Estimates, from a fitted model

For each compound: ML-estimated E_g [electron volts]; ML-estimated highest phonon frequency [wavenumbers]; ML-estimated formation enthalpy [eV/atom]; ML-estimated polycrystalline Young's modulus [gigapascals]; ML-estimated Debye θ [kelvins]
CsIn0.49W1.51O6 | 4.0 1000 -2.2 60 240
Na2Te0.05S0.95 | 2.4 220 -1.3 42 350
CoTi3Gd2O10 | 2.4 790 -3.2 200 510
AlInCs2Se4 | 2.9 380 -1.2 21 140
orthorhombic Nb2Li2BaTe7 (Cmcm) | 0.31 310 -0.9 41 170
CaIn2Te0.4O3.6 | 2.7 610 -2.2 120 350
CuScEuSe3 | 1.4 230 -1.7 77 240
BiV2TbSe8 | 0.59 320 -0.8 48 190